formula; symmetry; case; method; result
fcc gold; -; (111) face; ML-BEEF-vdW, on RPBE's structures; O adsorption energy (BEEF-vdW) 2.42 eV
C; P63/mmc; dilute Zr solute; ML-r2SCAN+rVV10; enthalpy of solution from the pure element 5.09 eV